Estimated by a model fitted to DFT

Within ML-hybrid DFT (HSE06), the Mn$_{\mathrm{i}}$-Si$_{\mathrm{Al}}$ associate in rhombohedral lanthanum aluminum oxide is found to have a pairing energy ((Si$_{\mathrm{Al}}$-Mn$_{\mathrm{i}}$)$^{0}$ from Si$_{\mathrm{Al}}^{+}$ + Mn$_{\mathrm{i}}^{-}$, energy released on pairing) of 0.42 eV.
The N$_{\mathrm{i}}$-Y$_{\mathrm{Hf}}$ associate in monoclinic hafnium dioxide was studied in estimated hybrid DFT (HSE06), where its pairing energy (neutral defects, energy released on pairing) equals 2.6 eV.
The Vac$_{\mathrm{Si}}$-Cd$_{\mathrm{C}}$ associate in 4H-carborundum was studied in ML-hybrid DFT (HSE06), where its pairing energy (neutral defects, energy released on pairing) equals 5.12 eV.
Within ML-predicted hybrid DFT (HSE06), K on Zr's site next to Ti on Zr's site in monoclinic ZrO2 [P21/c] is found to have a pairing energy ((K$_{\mathrm{Zr}}$-Ti$_{\mathrm{Zr}}$)$^{-}$ from K$_{\mathrm{Zr}}^{-}$ + Ti$_{\mathrm{Zr}}^{0}$, energy released on pairing) of 1.01 eV.
Within surrogate hybrid DFT (HSE06), the Be$_{\mathrm{i}}$-Re$_{\mathrm{Ga}}$ associate in gallium(III) nitride (GaN) is found to have a pairing energy ((Re$_{\mathrm{Ga}}$-Be$_{\mathrm{i}}$)$^{+}$ from Re$_{\mathrm{Ga}}^{-}$ + Be$_{\mathrm{i}}^{2+}$, energy released on pairing) of 1.72 eV.
Within surrogate hybrid DFT (HSE06), interstitial vanadium neighboring interstitial H in aluminium nitride (AlN) is found to have a pairing energy ((H$_{\mathrm{i}}$-vanadium$_{\mathrm{i}}$)$^{2+}$ from H$_{\mathrm{i}}^{+}$ + vanadium$_{\mathrm{i}}^{+}$, energy released on pairing) of 0.88 eV.
The O$_{\mathrm{i}}$-Li$_{\mathrm{i}}$ associate in bixbyite indium sesquioxide was studied in ML-predicted hybrid DFT (HSE06), where its pairing energy (E$_{F}$ = E$_{v}$ + E$_{g}$/2, energy released on pairing) equals 0.28 eV.
Within ML-hybrid DFT (HSE06), Ba on Sn's site next to interstitial Fe in α-SnO [P4/nmm] is found to have a pairing energy (neutral defects, energy released on pairing) of 0.1 eV.
The F$_{\mathrm{i}}$-Mn$_{\mathrm{Ga}}$ associate in monoclinic gallia was studied in ML-hybrid DFT (HSE06), where its pairing energy ((Mn$_{\mathrm{Ga}}$-F$_{\mathrm{i}}$)$^{-}$ from Mn$_{\mathrm{Ga}}^{0}$ + F$_{\mathrm{i}}^{-}$, energy released on pairing) equals 0.46 eV.
As on Sn's site next to Mg on Sn's site in rutile SnO2 [P42/mnm] was studied in surrogate hybrid DFT (HSE06), where its pairing energy ((As$_{\mathrm{Sn}}$-Mg$_{\mathrm{Sn}}$)$^{+}$ from As$_{\mathrm{Sn}}^{+}$ + Mg$_{\mathrm{Sn}}^{0}$, energy released on pairing) equals 0.64 eV.
Within estimated hybrid DFT (HSE06), the Fe$_{\mathrm{i}}$-Vac$_{\mathrm{O}}$ associate in alpha-quartz silicon dioxide is found to have a pairing energy ((Vac$_{\mathrm{O}}$-Fe$_{\mathrm{i}}$)$^{2-}$ from Vac$_{\mathrm{O}}^{-}$ + Fe$_{\mathrm{i}}^{-}$, energy released on pairing) of 1.17 eV.
Within estimated hybrid DFT (HSE06), the F$_{\mathrm{i}}$-C$_{\mathrm{i}}$ associate in cubic diamond (carbon) is found to have a pairing energy ((C$_{\mathrm{i}}$-F$_{\mathrm{i}}$)$^{-}$ from C$_{\mathrm{i}}^{0}$ + F$_{\mathrm{i}}^{-}$, energy released on pairing) of 1.61 eV.
Within ML-hybrid DFT (HSE06), the O$_{\mathrm{Zr}}$-Ag$_{\mathrm{Hf}}$ associate in hafnium zirconate (HfZrO$_{4}$) [Pc] (modeled as an ordered alloy) is found to have a pairing energy ((Ag$_{\mathrm{Hf}}$-O$_{\mathrm{Zr}}$)$^{2-}$ from Ag$_{\mathrm{Hf}}^{2-}$ + O$_{\mathrm{Zr}}^{0}$, energy released on pairing) of 0.98 eV.
The Zn$_{\mathrm{Mo}}$-Cl$_{\mathrm{S}}$ associate in 2H-molybdenum(IV) sulfide [P6$_{3}$/mmc] was studied in ML-hybrid DFT (HSE06), where its pairing energy ((Cl$_{\mathrm{S}}$-Zn$_{\mathrm{Mo}}$)$^{-}$ from Cl$_{\mathrm{S}}^{+}$ + Zn$_{\mathrm{Mo}}^{2-}$, energy released on pairing) equals 1.59 eV.
The Vac$_{\mathrm{O}}$-Ga$_{\mathrm{O}}$ associate in zinc(II) oxide (ZnO) was studied in estimated hybrid DFT (HSE06), where its pairing energy ((Ga$_{\mathrm{O}}$-Vac$_{\mathrm{O}}$)$^{3+}$ from Ga$_{\mathrm{O}}^{+}$ + Vac$_{\mathrm{O}}^{2+}$, energy released on pairing) equals -0.06 eV.
Within ML-estimated hybrid DFT (HSE06), the Mo$_{\mathrm{Ga}}$-Fe$_{\mathrm{Ga}}$ associate in CuAu-I ordered InGaAs$_{2}$ (modeled as an ordered alloy) is found to have a pairing energy ((Fe$_{\mathrm{Ga}}$-Mo$_{\mathrm{Ga}}$)$^{+}$ from Fe$_{\mathrm{Ga}}^{0}$ + Mo$_{\mathrm{Ga}}^{+}$, energy released on pairing) of 0.05 eV.